Output of a DFT surrogate for real and hypothetical materials (not simulated directly).

When ZrRh2B2N in I4/mmm is calculated with ML-r2SCAN, the real part of the dielectric constant at a wavelength of 633 nm is 6.2.
We ran ML-r2SCAN on Y₅CoAu₂ in Pbam, no. 55 and found that its real part of the dielectric constant at a wavelength of 633 nm is -2.3.
We ran ML-r2SCAN on CeAl₃B in Pm-3m, no. 221 and found that its real part of the dielectric constant at a wavelength of 633 nm is 2.9.
We ran ML-r2SCAN on Zr₂YNi₂B₂N₃ in I4/mmm, no. 139 and found that its real part of the dielectric constant at a wavelength of 633 nm is 2.8.
When Zr₂PTe₂ in P-3m1, no. 164 is calculated with ML-r²SCAN+rVV10, the real part of the dielectric constant at a wavelength of 633 nm is 8.0.
We ran ML-r2SCAN on Mg₃ZrScPdRh₇ in F-43m, no. 216 and found that its real part of the dielectric constant at a wavelength of 633 nm is -3.9.
When La3PdFe2In3 in P-62m is calculated with ML-r2SCAN, the real part of the dielectric constant at a wavelength of 633 nm is -1.2.
We ran ML-r2SCAN on Hf₂ZrSi₂Ge₂ in Pm, no. 6 and found that its real part of the dielectric constant at a wavelength of 633 nm is 5.6.
We ran ML-r2SCAN on LaPd₂Mn₂ in I4/mmm, no. 139 and found that its real part of the dielectric constant at a wavelength of 633 nm is -1.8.
We ran ML-r2SCAN on MnSn₂PPt₁₀ in P4mm, no. 99 and found that its real part of the dielectric constant at a wavelength of 633 nm is 2.8.
We ran ML-r2SCAN on Au₃Sc₃PtGe₂ in P-62m, no. 189 and found that its real part of the dielectric constant at a wavelength of 633 nm is 8.4.
When ScPt₂Si₂ in P4/nmm, no. 129 is calculated with ML-r2SCAN, the real part of the dielectric constant at a wavelength of 633 nm is 3.7.